Surrogate-model predictions for known or invented materials (not calculations).

Formula; Method; Interfacial energy [J/m²]
Pb on Ga2AsSb(001); ML-DFT-r2SCAN; 0.48
Pd2B on top of AlGaAs2(001); ML-DFT-r2SCAN; 0.58
Sc5Si3 on Si(001), with segregated Y; ML-DFT-r2SCAN; 0.51
RhSn2 on top of BAs(001); ML-DFT-r2SCAN; 0.80
VPd2 on top of 3C-SiC(110); ML-DFT-r2SCAN; 1.61
PdIn on top of InAlP2(001); ML-DFT-r2SCAN; 0.84
VB on top of CdSe(0001); ML-DFT-r2SCAN; 1.83
YIn on top of H-terminated diamond(001); ML-DFT-r2SCAN; 1.15
ZrTe3 on BAs(110); ML-DFT-r2SCAN; 1.00
TaPd2 on top of CdSe(10-10); ML-DFT-r2SCAN; 0.81
ScAs on top of ZnTe(001); ML-DFT-r2SCAN; 0.49
V3Sn on top of Si(001), with segregated Sn; ML-DFT-r2SCAN; 0.77
TaN on top of CdZnTe2(001); ML-DFT-r2SCAN; -0.48
ScPd on CdSe(10-10); ML-DFT-r2SCAN; -0.62
Zr5Si3 on top of diamond(110); ML-DFT-r2SCAN; 3.69
Nb3Ga2 on top of InGaP2(001); ML-DFT-r2SCAN; 0.31